Estimated by a model fitted to DFT

Crystal	Space group	Case	Functional	Remark	Result
monoclinic HfO2	-	1NN complex of the Co_i defect with the N-on-O substitution	surrogate HSE06	shallow levels aren't counted	+2/+1 ionization level above the VBM 1.96 eV
fluorite CeO2	-	nearest-neighbour pair of a single O vacancy and Mg on the Ce sublattice	ML-predicted HSE06	shallow levels aren't counted	0/-1 charge-state transition energy above the VBM 3.19 eV
silicon	-	single N atom replacing Si next to a single O atom replacing Si	ML-HSE06	shallow levels aren't counted	energy of the +1/0 transition above the valence band top 0.93 eV
SiC	#186	vacancy-assisted diffusion of substitutional vanadium on silicon sites, 4H, charge state -1	ML-estimated hybrid DFT (HSE06)	-	migration barrier 4.81 eV
α-Al2O3	R-3c	Fe_Al substitution beside Fe substituting for Al	surrogate HSE06	-	binding energy (positive if they attract) (Fermi level at the conduction band's bottom) -0.81 eV
bixbyite In2O3	-	C on In's site next to Hf on In's site	surrogate HSE06	-	binding energy with the Fermi level at mid-gap 0.16 eV
h-BN	P63/mmc	nearest-neighbour configuration of the Sn_B substitutional defect and substitutional Ta on the B site	ML-predicted HSE06	shallow levels aren't counted	+2/+1 transition level relative to the CBM (downward) 3.8 eV
zinc-blende GaAs	F-43m	one Si atom in place of a host As atom in the first coordination shell of F at a site normally held by As	ML-predicted HSE06	-	binding energy, neutral complex from neutral partners 1.15 eV
ZrO2	P42/nmc	+3 state of Mn on interstitial sites, tetragonal	ML-predicted r2SCAN	-	migration barrier 2.11 eV
zinc-blende SiGe	-	indium in place of one germanium atom next to a vacancy on the silicon site, an ordered alloy	ML-estimated HSE06	shallow levels aren't counted	distance of the 0/-1 level below the conduction band 0.69 eV
wurtzite AlN	-	Ba on Al's site next to a vacancy of N	ML-predicted HSE06	shallow levels aren't counted	ε(+2/+1) − E_V 1.75 eV
CuAu-type InGaAs2	-	nearest-neighbor pair of a K_In substitution and beryllium in place of one gallium atom, an ordered alloy	estimated HSE06	-	binding energy at E_F = the conduction band's bottom -0.29 eV